Machine-learning estimates (not simulated directly).

At the ML-hybrid DFT (HSE06) level, BeO4Rb2Si in Ima2 shows an effective mass of holes of 3.7 mₑ.

At the ML-r2SCAN+rVV10 level, TiTc(100) deposited on FeAl3Si2(001) (remark: this method failed a lab check) shows a separation work of 5.32 J/m^2.

At the ML-hybrid DFT (HSE06) level, BaN4Ta2 in Imma shows a predicted E_gap of 2.07 eV.

At the ML-DFT (r2SCAN) level, MgO6Sn2W in R3 shows an ε(0) of 21.3.